# A fitted model's guesses for known or invented materials (not calculations)

At the ML-r²SCAN level, amorphous Fe78B15Co7 (remark: a learned potential made the glass; the modulus is about 15% above a fully relaxed glass's) shows a Young's modulus (Y) of 165 GPa.
At the ML-r2SCANh level, Pr4BeSi3HgS14 [Cm] shows a high-frequency dielectric constant of 5.71.
At the ML-r2SCAN with hybrid band edges level, a-Nb2S5 in contact with GaN (remark: a learned potential made the glass; this method failed a lab check) shows a conduction band lineup (Nb2S5 measured from GaN) of 0.84 eV.
At the ML-r²SCAN level, monoclinic LaVN3 (lanthanum vanadium nitride) [No. 14] shows a ΔHf of -1.20 eV atom⁻¹.
According to ML-r2SCAN+U and HSE06, Na2PtO3 [Cmce] has a static dielectric constant of 8.3.
At the ML-r²SCAN level, non-crystalline Hf0.57Zr0.31Al0.12O1.94 (remark: a learned potential made the glass) shows a static k value of 19.5.
According to ML-r2SCAN+rVV10, the B-terminated AlB2 (10−14)/Au (001) interface (remark: this method failed a lab check) has a W_sep of 2.62 J m-2.
According to an ML model of a dielectric-dependent hybrid with spin–orbit coupling, K0.5Ag0.5TaO3/SrZr0.75Ti0.25O3 on BiScO3(001) (remark: this method failed a lab check) has a valence band lineup (K0.5Ag0.5TaO3 measured from SrZr0.75Ti0.25O3) of 0.48 eV.
At the ML-DD-r2SCANH with spin-orbit coupling level, hexagonal Ba3 Lu1 O3 Sb1 [No. 194] shows an estimated band gap of 1.75 eV.
At the ML-r2SCAN+rVV10 level, monoclinic As2Se3 (010) deposited on 3C-Ag (111) (remark: this method failed a lab check) shows a W_sep of 0.81 J m-2.
According to ML-r2SCAN with hybrid band edges, a-Si0.8Hf0.2O1.45N0.36 in contact with single-layer WSe2 (remark: a learned potential made the glass; this method failed a lab check) has a conduction band lineup (Si0.8Hf0.2O1.45N0.36 measured from WSe2) of 1.82 eV.
According to ML-r2SCAN+rVV10, the (10-2) facet of monoclinic P6 Ra3 Si4 [No. 11] (from the bulk band edges) has an ionization energy of 3.39 eV.